Lu3Si5 on In2AsP(110); ML-DFT-r2SCAN; areal energy density of the interface 0.01 J/m²
LaSe/SiGe(001) contact; ML-DFT-r2SCAN; areal energy density of the interface 0.65 J/m²